Output of a DFT surrogate for possibly hypothetical materials:

NbZn3Al3 in R-3m / ML-r²SCAN / product of bulk resistivity and mean free path (ρ0λ) along the optimal axis: 14.3 ×10⁻¹⁶ Ω m²
trigonal Zn2Co2Ba3As4 in P-3m1 / ML-r2SCAN+rVV10 / product of bulk resistivity and mean free path (ρ0λ) along the optimal axis: 53.5 ×10⁻¹⁶ Ω m²
monoclinic RhGa2Ba in Cm / ML-r²SCAN / product of bulk resistivity and mean free path (ρ0λ) along the optimal axis: 13.6 ×10⁻¹⁶ Ω m²
orthorhombic Zn3PtLa3 in Imm2 / ML-r²SCAN / product of bulk resistivity and mean free path (ρ0λ) along the optimal axis: 15.6 ×10⁻¹⁶ Ω m²
tetragonal Mg4Sr5Zr in P4/mmm / ML-r²SCAN / product of bulk resistivity and mean free path (ρ0λ) along the optimal axis: 20.2 ×10⁻¹⁶ Ω m²
Sn2AuAg2 in Cmmm / ML-r²SCAN / product of bulk resistivity and mean free path (ρ0λ) along the optimal axis: 9.9 ×10⁻¹⁶ Ω m²
monoclinic ZnBa8Si2 in C2/m / ML-r²SCAN / product of bulk resistivity and mean free path (ρ0λ) along the optimal axis: 67.0 ×10⁻¹⁶ Ω m²
orthorhombic Al4Pd2La in Cmmm / ML-r²SCAN / product of bulk resistivity and mean free path (ρ0λ) along the optimal axis: 9.7 ×10⁻¹⁶ Ω m²
rhombohedral Sn3Sc16Te6S3N2 in R-3m / ML-r2SCAN+rVV10 / product of bulk resistivity and mean free path (ρ0λ) along the optimal axis: 28.4 ×10⁻¹⁶ Ω m²
Sr4MgInIr2Pd2 in R-3m / ML-r²SCAN / product of bulk resistivity and mean free path (ρ0λ) along the optimal axis: 20.4 ×10⁻¹⁶ Ω m²
monoclinic Au2MgLa3Sr2 in Pm / ML-r²SCAN / product of bulk resistivity and mean free path (ρ0λ) along the optimal axis: 25.7 ×10⁻¹⁶ Ω m²
orthorhombic AgGa4La2Ba2 in Pnma / ML-r²SCAN / product of bulk resistivity and mean free path (ρ0λ) along the optimal axis: 38.8 ×10⁻¹⁶ Ω m²